Surrogate-model predictions

ML-estimated r2SCAN+rVV10 predicts that monoclinic tungsten trioxide-structured WO₃(010) covered by Fe(110) (remark: this method failed a lab check: a work of adhesion's change between two substrates) has a work of interfacial separation per unit area of 1.48 J m⁻².